{"compound": "RbLaS₂(101̄4)/BaMg₂Sb₂(0001)", "method": "ML-r2SCAN+rVV10", "remark": "this method failed a lab check", "ideal work of separation [J m⁻²]": 0.75}
{"compound": "amorphous Ta₀.₈Si₀.₂O₁.₄₆N₀.₆₃ deposited on Ge", "method": "ML-r2SCAN with hybrid band edges", "remark": "a learned potential made the glass; this method failed a lab check", "conduction band offset (Ta₀.₈Si₀.₂O₁.₄₆N₀.₆₃ relative to Ge) [eV]": 1.31}